Surrogate-model predictions for materials that may not exist (not simulated directly):

Task: estimate the ML-r2SCAN+rVV10 result for C14H9IN2 (space group P21, #4).
Answer: predicted bandgap 2.55 eV

Q: What does ML-r2SCAN give for GaIn2Tb9AcSr2 (space group P21/m, #11)?
A: The shear modulus μ is 22.4 GPa.

Q: What does ML-r2SCAN give for silver dissolved at low concentration in beta-W?
A: The E_sol relative to the pure solute element is 2.36 eV.

Q: What does ML-r2SCAN with HSE06's shift give for amorphous boron barium zinc oxide (B0.49Ba0.38Zn0.13O1.245) (remark: a learned potential made the glass; this method failed a lab check)?
A: The predicted Eg (Tauc) is 5.18 eV.

Task: estimate the ML-r2SCAN with HSE06's shift result for a-Te-Zn-P (21 at.% Zn and 17 at.% P, balance Te) (remark: a learned potential made the glass; this method failed a lab check).
Answer: predicted Eg (Tauc) 0.71 eV

Task: estimate the ML-r2SCAN with HSE06 band edges result for S_N in VZn2N3 (space group Cmc21, #36) (remark: further charges may be stable).
Answer: transition level ε(+1/0) measured from the VBM 1.99 eV

Task: estimate the ML-r2SCAN+rVV10 result for the (10-1) surface of ScSbTe (space group P21/m).
Answer: surface energy σ 0.59 J m-2

Task: estimate the ML-r2SCAN+rVV10 result for Ag2HgAl2 (space group I4/mmm).
Answer: shear modulus μ 25.2 GPa

Q: What does ML-r2SCAN give for amorphous Hf79Ca12La9 oxide (remark: a learned potential made the glass)?
A: The εs is 18.9.

Task: estimate the ML-r2SCAN+rVV10 result for the (001) surface of CdBaS2 (space group Pnma, #62) (from the bulk band edges).
Answer: VBM depth below vacuum 6.17 eV

Task: estimate the ML-r2SCAN result for RhIr7Fe4Ga2Al2 (space group P3, #143).
Answer: predicted bandgap 0.00 eV

Q: What does ML-r2SCAN give for Ag2BS3 (space group Cc, #9)?
A: The predicted bandgap is 0.00 eV.